Output of a DFT surrogate for possibly hypothetical materials (not first-principles results):

When La$_{3}$SnO$_{6}$ (R$\bar{3}$) is calculated with ML-r2SCAN+U, the density of states effective mass of holes is 10.2 m₀.

We ran ML-r2SCAN+rVV10 on Nd$_{2}$ScInO$_{6}$ (P31m) and found that its density of states effective mass of holes is 4.2 m₀.

When Ra$_{4}$Ta$_{2}$O$_{9}$ (Fdd2) is calculated with ML-r2SCAN, the density of states effective mass of holes is 9.1 m₀.

When LaNaOS (P1) is calculated with ML-r2SCAN, the density of states effective mass of holes is 4.2 m₀.